PPd$_{9}$SiZn (space group I4/mmm) by ML-r²SCAN -> plasma frequency 3.95 eV
AgRh$_{2}$Zn$_{9}$ (space group P2$_{1}$) by ML-r²SCAN -> plasma frequency 4.51 eV
Ca$_{3}$Ni$_{4}$ (space group Immm) by ML-r²SCAN -> plasma frequency 3.18 eV
RuMn2Si (space group I41md) by ML-r²SCAN -> plasma frequency 1.74 eV